At the ML-r2SCAN+rVV10 level, Ba₂SeS (R3̄m) shows a distance to the next valence band of 0.001 eV.
According to ML-r²SCAN, TiAc₂N₃H (Immm) has a distance to the next valence band of 0.330 eV.
At the ML-r²SCAN level, NbZn₄Li₃S₈ (P4̄) shows a distance to the next valence band of 0.036 eV.
At the ML-r2SCAN+rVV10 level, Rb₂GeSe₃ (C2/m) shows a distance to the next valence band of 0.009 eV.
At the ML-r²SCAN level, GaCuTeSe (Cc) shows a distance to the next valence band of 0.050 eV.
According to ML-r²SCAN, CaZnSTe (Cmc21) has a distance to the next valence band of 0.173 eV.
According to ML-r2SCAN+rVV10, Sr₃PN (Pmc2₁) has a distance to the next valence band of 0.004 eV.
At the ML-r2SCAN+rVV10 level, MnPd₂O₆ (C2/m) shows a distance to the next valence band of 0.230 eV.
According to ML-r2SCAN+rVV10, Fr2NbBr5Cl (I4mm) has a distance to the next valence band of 1.503 eV.
According to ML-r2SCAN+rVV10, PaNa₃Se₄ (Cmmm) has a distance to the next valence band of 0.162 eV.
According to ML-r²SCAN, AgLaOSe (P4/nmm) has a distance to the next valence band of 0.000 eV.
At the ML-r2SCAN+rVV10 level, InScSr₂Se₅ (Cmc2₁) shows a distance to the next valence band of 0.005 eV.
At the ML-r2SCAN+rVV10 level, RbCdAsCl6 (P312) shows a distance to the next valence band of 0.834 eV.
According to ML-r²SCAN, Li6Nd(AlO3)3 (P21/c) has a distance to the next valence band of 0.001 eV.
According to ML-r2SCAN+rVV10, Ba₈As₃NCl₄ (R3̄m) has a distance to the next valence band of 0.001 eV.
According to ML-r²SCAN, KCs₂C₆N₉ (P6₃/m) has a distance to the next valence band of 0.001 eV.